A fitted model's guesses for known or invented materials

With ML-r2SCAN, we obtain for the (010) surface of C4H12N6NiS2 (P21/c) a H adsorption energy (r2SCAN) of 0.59 eV.

Calculations on the (11-20) surface of CdAlSbS (R3m) with an ML model of the study of adsorption in HSE06 (starting from r²SCAN+rVV10's structures) yield an E_ads(O) from HSE06 of -0.04 eV.

With ML-RPBE, we obtain for Ag₂Bi₄WO₁₀(012) surface (Pc) an adsorption energy of NH calculated with the RPBE functional of 1.41 eV.

Calculations on Ir₃S₂(0001) surface (R32) with ML-RPBE yield an adsorption energy of CO calculated with the RPBE functional of -1.53 eV.

Calculations on the (310) surface of ZnCo4Sn (C2/m) with ML-r2SCAN yield a S adsorption energy (r2SCAN) of -1.97 eV.

Calculations on CaPt₃Al₂(112̄0) surface (P6/mmm) with ML-r2SCAN yield a H adsorption energy (r2SCAN) of -0.67 eV.

With ML-RPBE, we obtain for YSc₅Cu₆(013) surface (Immm) a RPBE-calculated hydrogen adsorption energy ΔE_H* of -0.72 eV.

Calculations on Sn₇Ge₃(010) surface (C2) with ML-RPBE yield a RPBE-calculated nitrogen adsorption energy ΔE_N* of 1.09 eV.

Calculations on Pa₂SbAs(213̄1) surface (R3̄m) with ML-r2SCAN yield a F adsorption energy (r2SCAN) of -2.45 eV.

Calculations on C₄H₁₀N₁₆O₈(11̄0) surface (P1̄) with ML-RPBE yield a RPBE-calculated hydrogen adsorption energy ΔE_H* of -0.07 eV.

With ML-r2SCAN, we obtain for V₂Fe₆Co(112) surface (I4/mmm) an O adsorption energy (r2SCAN) of -1.92 eV.

With ML-RPBE, we obtain for Fe₃Co₇(100) surface (P4/mmm) a RPBE-calculated hydrogen adsorption energy ΔE_H* of -0.45 eV.

With an ML model of the study of adsorption in HSE06+D4 (starting from r²SCAN+rVV10's structures), we obtain for MnRh₂Ir₈(132̄) surface (C2/m) an energy change on oxygen adsorption using the HSE06 hybrid functional with Grimme's D4 dispersion of 0.14 eV.

With ML-r2SCAN, we obtain for KIr₂Si₂(001) surface (I4/mmm) a *COOH adsorption energy ΔE from r2SCAN of -1.06 eV.

With an ML model of the study of adsorption in HSE06 (starting from r²SCAN+rVV10's structures), we obtain for the (311) surface of Ti4Mn2O (Fd-3m) an E_ads(H) from HSE06 of -1.25 eV.

Calculations on Ca₃IrO₅(100) surface (I4/mcm) with ML-RPBE yield a RPBE-calculated hydrogen adsorption energy ΔE_H* of -0.81 eV.